A fitted model's guesses for real and hypothetical materials (not simulated directly):

ML-HSE06 hybrid DFT gives the point defect V_O in Ba1 Be1 O3 Sr1 in Cm (remark: further charges may be stable) a transition level ε(1+/0) measured from the VBM of 3.72 eV. ML-HSE06 hybrid DFT predicts that the point defect Wᵢ in O12 P2 Pb2 W1 in Pbcn (remark: further charges may be stable) has a transition level ε(1+/0) measured from the VBM of 3.18 eV. ML-DD-RSH-CAM predicts that the point defect Mo_As in As1 In1 S4 in I-4 (remark: further charges may be stable) has a transition level ε(1+/0) measured from the VBM of 1.43 eV. ML-DD-RSH-CAM predicts that N vacancy in Zn3WN4 in I-42m (remark: further charges may be stable) has a transition level ε(1+/0) measured from the VBM of 2.67 eV. ML-r2SCAN+rVV10 with HSE06 band edges gives the point defect Mg_Al in Al1 Cu2 In1 Se4 in I-42m (remark: further charges may be stable) a transition level ε(1+/0) measured from the VBM of 0.01 eV. ML-HSE06 hybrid DFT predicts that the point defect Pm_Ca in perovskite calcium tin oxide (remark: further charges may be stable; 4f levels left out) has a transition level ε(1+/0) measured from the VBM of 4.19 eV. ML-r2SCAN+rVV10 with HSE06 band edges predicts that the point defect In_Cd in Cd5 S4 Te1 in I-4m2 (remark: further charges may be stable) has a transition level ε(1+/0) measured from the VBM of 1.33 eV. ML-r2SCAN with HSE06 band edges predicts that F on O's site in MgP2O6 in C2/c (remark: further charges may be stable) has a transition level ε(1+/0) measured from the VBM of 4.56 eV.